Estimates for ideal, clean interfaces

Crystal & Theory & Work of separation [J m⁻²] \\
\hline
LuIr$_{2}$(100)/bcc W(100) & ML-estimated r2SCAN+rVV10 & 5.75 \\